# Machine-learning estimates (not calculations)

Within ML-r²SCAN+rVV10 with HSE06 band edges, monolayer h-BN contacted by Y (0001) (remark: this method failed a lab check) is found to have an electron barrier of 1.44 eV.
Sr₃PbS₄ [Pm3̄m] was studied in ML-r²SCAN+rVV10, where its predicted band gap equals 1.66 eV.
SiGe (110) (F4̄3m) on CoAsS (010) (Pca2₁) was studied in ML-r²SCAN+rVV10 (remark: this method failed a lab check), where its work of separation equals 1.68 J/m².
Sr3Al2O6 [R-3m] was studied in ML-DFT (r2SCAN), where its electronic permittivity by r2SCAN equals 3.08.
GaGeSi₂N₅ [P2₁/m] was studied in ML-DFT (r2SCAN), where its electronic permittivity equals 4.43.
Within ML-r²SCAN+rVV10, CuInTe₂(010) surface [Pca2₁] is found to have a surface energy of 0.37 J/m2.
Ba diffusion via vacancies in BaC₂ [C2/c] (path: the easiest) was studied in ML-HSE06 on a learned potential's paths, where its migration barrier equals 0.75 eV.
NdCrO₂Te(010) surface [Cmcm] was studied in ML-r²SCAN+rVV10 (remark: 4f levels left out), where its ionization energy equals 5.45 eV.